Calculated results with some random noise added

Task: estimate the approximate HSE06 result for substitutional Al on the Hf sublattice next to Sr in place of one Hf atom in polar orthorhombic HfO2.
Answer: energy released by the reaction Al_Hf(-1) + Sr_Hf(-2) → Al_Hf–Sr_Hf(-3) 0.03 eV